Output of a DFT surrogate for possibly hypothetical materials (not calculations)

## hexagonal CaIn2P2(0001) on top of hexagonal GaN(10-10)
ML-r2SCAN+rVV10 results
remark: this method failed a lab check
work of separation: 1.80 J m-2

## Fe(110)/LaPO4(001)
ML-r2SCAN+rVV10 with HSE06 band edges results
n-type barrier height: 2.96 eV

## Ca6Hf2O in Fm-3m
ML-DFT-HSE06 results
predicted E_gap: 0.00 eV

## Hf3Lu on top of a-Al2O3
ML-DFT-r2SCAN results
remark: a learned potential made the glass; this method failed a lab check
effective work function: 3.53 eV